# Neural-network predictions for possibly hypothetical materials

BaLaSn4 in F-43m / ML-r2SCAN / free-carrier plasma frequency 3.8 eV
amorphous Ta51Al35Ti14 oxide / ML-r2SCAN+rVV10 (remark: a learned potential made the glass) / modulus of elasticity in tension 107 GPa
MoAu in P4/mmm, tetragonal, (1 0 1) surface plane / ML-RPBE / ΔE_ads(OH) at the RPBE level -0.6 eV
InGaSnO4 in Pc, monoclinic / ML-r2SCAN / formation energy per atom -1.8 eV per atom
La3RhIr2In3 in P-62m, hexagonal / ML-r2SCAN / estimated electronic band gap 0.0 eV
RbNbO3 in C2/m, monoclinic, tungsten dopant on a niobium site / ML-HSE06 (remark: further charges may be stable) / ε(+1/0) − E_v 3.8 eV
Hf4NbRh3 in Pmmm / ML-r2SCAN / free-carrier plasma frequency 4.3 eV
Au2ZnO4 in P4/ncc, tetragonal, oxygen interstitial migration, ion charge: -2, path: the easiest / ML-r2SCAN on a learned potential's paths / activation energy for migration 1.0 eV